Surrogate-model predictions

## R-3m AgInO2(01-12) on F-43m GaP(110)
estimated r2SCAN+rVV10 results
work of separation: 0.96 J/m²

## NbO(110)/YSe(100) stack
estimated r2SCAN+rVV10 results
work of separation: 1.28 J/m²

## ThRh3(100)/Lu2Si2O7(110) stack
estimated r2SCAN+rVV10 results
remark: this method failed a lab check: work of separation
work of separation: 1.19 J/m²

## SrCl2(110)/Ba2BiSbO6(10-14) stack
estimated r2SCAN+rVV10 results
work of separation: 0.82 J/m²

## CoGa3(111)/YGe(010) stack
estimated r2SCAN+rVV10 results
work of separation: 2.17 J/m²

## ZrGe(010)/SrGeO3(11-1) stack
estimated r2SCAN+rVV10 results
remark: this method failed a lab check: work of separation
work of separation: 1.51 J/m²

## Cmcm NaAlF4(010) on I-42d CaGeN2(110)
estimated r2SCAN+rVV10 results
work of separation: 0.65 J/m²

## LaSn3(100)/MoO3(100) stack
estimated r2SCAN+rVV10 results
remark: this method failed a lab check: work of separation
work of separation: 2.14 J/m²

## PtS2(0001)/Ba3Nb2O8(0001) stack
estimated r2SCAN+rVV10 results
work of separation: 0.34 J/m²

## CoAl(110) on PbF2(110) (fluorite structure)
estimated r2SCAN+rVV10 results
remark: this method failed a lab check: a work of adhesion's change between two substrates
work of separation: 0.88 J/m²

## V(110)–TiAl-terminated Ti3AlN(001) interface
estimated r2SCAN+rVV10 results
remark: this method has passed no lab check, and failed one on pairs that react
work of separation: 3.72 J/m²

## Fd-3m TiW(100) [bcc (100)] on Pa-3 MgTe2(100)
estimated r2SCAN+rVV10 results
remark: this method failed a lab check: work of separation
work of separation: 2.52 J/m²

## TmAu(100)/tetragonal ZrO2(001) stack
estimated r2SCAN+rVV10 results
remark: this method failed a lab check: work of separation
work of separation: 2.42 J/m²

## La10Si8O3(10-10)/Os(0001) stack
estimated r2SCAN+rVV10 results
work of separation: 3.49 J/m²

## CuCrO2(11-20)/Ag2O3(110) stack
estimated r2SCAN+rVV10 results
work of separation: 2.06 J/m²

## PtAl(100)/Ta2Se3(10-1) stack
estimated r2SCAN+rVV10 results
work of separation: 0.92 J/m²